Estimated by a model fitted to DFT

Formula	Functional	Remark	W_sep [J/m²]
I-42d AgInSe2 (101) with a Fm-3m BaF2 (110) overlayer	ML-estimated r²SCAN+rVV10	-	0.5
P-3m1 NiTe2 (0001) with a Pm-3m YZn (111) overlayer	ML-estimated r²SCAN+rVV10	-	2.3
P6/mmm BaAg5 (10-10) with a P4/mmm MnPt (101) overlayer	ML-estimated r²SCAN+rVV10	-	2.2
P63/mmc Ta3AlC2 (0001) with a Pm-3m PrHg (100) overlayer	ML-estimated r²SCAN+rVV10	-	3
Ti (0001)/MoO3 (100) (molybdite type)	ML-estimated r²SCAN+rVV10	this method failed a lab check: a work of adhesion's change between two substrates	4.9
Fm-3m CoSi2 (110) with a Fm-3m Ir (111) overlayer	ML-estimated r²SCAN+rVV10	-	4.8
Pm-3m NiAl(111) on Cmcm Fe3Al2Si4(010)	ML-estimated r²SCAN+rVV10	-	3.6
P-421c Pd4Se (001) with an I4/mcm CuAl2 (211) overlayer	ML-estimated r²SCAN+rVV10	-	4.2